Sc3Si5–AlGaN2(000-1) interface by ML-r2SCAN with HSE06 band edges (remark: this method failed a lab check) => electron barrier 1.24 eV
cubic Pd3Mn6MgSr6 (Fm-3m) by ML-r²SCAN => bulk modulus 37.6 GPa
amorphous Te59S28Pb8Sn5 by ML-r2SCAN with HSE06's shift (remark: a learned potential made the glass; this method failed a lab check) => predicted Tauc gap 0.57 eV
Si8Os2Pt7 (Fm-3m), Os and Pt on each other's sites, charge: 0 by ML-r²SCAN => energy to exchange two nearby atoms -0.02 eV
trigonal PtCoTeO6 (P312) by ML-r²SCAN => mean lattice thermal conductivity with one isotope of each element at 300 K by the Boltzmann equation in r2SCAN 15.6 W/(m K)
trigonal FePr2Sr (P-3m1) by ML-r²SCAN => shear modulus 10.4 GPa
tetragonal CuSrTeF (P4/nmm) by ML-HSE => predicted band gap 2.49 eV
orthorhombic Rb4K3Cs2As3 (Ima2), T/K = 300 by ML-r2SCAN+rVV10 => isotopically pure lattice thermal conductivity 0.34 W/(m K)